Machine-learning estimates, not calculations

Within ML-r2SCAN+rVV10, Pm-3m LiTl(111) on P42/mnm TaO2(100) is found to have a W_sep of 1.01 J/m2.